ML estimates for possibly hypothetical materials.

Calculations on Ti7GaSi3N13 (P4mm) with ML-r²SCAN yield an intrinsic resistivity at 300 K of 36.6 μΩ-cm. Calculations on CaMgSn2O6 (C2/c) with ML-HSE06 yield an optical dielectric constant of 3.27. With an ML model of a learned potential, we obtain for amorphous C78Sc22 oxide a ρ of 2.99 g/cm3. With ML-r²SCAN with HSE06 band edges, we obtain for N on O's site in YSc3O6 (Ia-3) (in the growth that favours it most) (remark: further charges may be stable) a formation energy with the Fermi level at midgap of 1.77 eV. With ML-r²SCAN, we obtain for Zn2Be3Se5 (P21) a r2SCAN high-frequency relative permittivity of 5.85. Calculations on KTlHfS3 (P31m) with ML-r²SCAN+rVV10 yield an average electron effective mass of 0.83 mₑ. With ML-r²SCAN+rVV10, we obtain for monolayer MoSSe (S side down) on PdBi2 an ideal work of separation (unrelaxed) of 0.40 J/m2. With ML-r²SCAN, we obtain for vanadium nitride(110) surface (F-43m) an E_surf of 1.68 J/m2. Calculations on Hf3TiC4 (Pm-3m) with ML-r²SCAN yield a shear modulus of 191 GPa. Calculations on KAgTe3 (P21/m) with ML-HSE06 yield an estimated bandgap energy of 0.15 eV. With ML-r²SCAN+rVV10 with HSE06 band edges, we obtain for the Pd(111)/LiTaO3(10−10) interface a Schottky barrier to the conduction band of 2.14 eV. Calculations on the interface of InAs1−xSbx (x = 0.125) with AlxGa1−xSb (x = 0.75), coherently strained to (001)-oriented InAs with ML-HSE06 + spin-orbit coupling (remark: this method failed a lab check) yield a valence-band edge of InAs0.875Sb0.125 above that of Al0.75Ga0.25Sb of -0.16 eV. Calculations on O migration by the vacancy mechanism in As2S3O12 (P21/c) (charge: -2, path: the easiest) with ML-r²SCAN on a learned potential's paths yield an activation energy for migration of 0.68 eV. Calculations on W at infinite dilution in manganese (Im-3m) with ML-r²SCAN yield an enthalpy of dissolution of the solute from its elemental form of 0.51 eV. Calculations on a CaSi gate electrode on a-HfSiO4, with 4.5 O/nm² at the interface with ML-r²SCAN (remark: a learned potential made the glass; this method failed a lab check) yield an EWF of 3.79 eV. With ML-r²SCAN, we obtain for Sr2YN2(0001) surface (R-3m) a work function Φ of 3.53 eV. With ML-r²SCAN, quasi-harmonic to first order, we obtain for TaZrCu2 (P4mm) a direction-averaged linear expansion coefficient αL(300 K) computed with the r2SCAN functional of 9.2 10⁻⁶/K. Calculations on a Co(0001) contact to 1L WSSe (Se side down) with ML-r²SCAN+rVV10 with HSE06 band edges (remark: this method failed a lab check) yield a Schottky barrier to the conduction band of 0.87 eV. Calculations on the (100) surface of KBi5Se8 (C2/m) with ML-r²SCAN yield an E_surf of 0.18 J/m2. Calculations on K4NaPu3O12 (Im-3m) with ML-r²SCAN yield an effective mass of a hole (m*h) of 3.6 mₑ. Calculations on amorphous Si44Sr23B20Zn13 oxide with ML-r²SCAN+rVV10 (remark: a learned potential made the glass) yield a formation energy E_f of -2.85 eV atom⁻¹. Calculations on RbPrZnSe3 (Cmcm) with ML-r²SCAN and r²SCAN+rVV10 yield an optical dielectric constant of 5.13. With ML-r²SCAN+rVV10 with HSE06 band edges, we obtain for a NbSi2(0001)/Ca3BN3(110) stack (remark: this method failed a lab check) a Schottky barrier to the conduction band of 0.05 eV. Calculations on Fd-3m HfW2(111) on P63/mmc Ti2AlC(0001) with ML-r²SCAN+rVV10 (remark: this method failed a lab check) yield a work of separation (WoS) of 6.24 J/m2.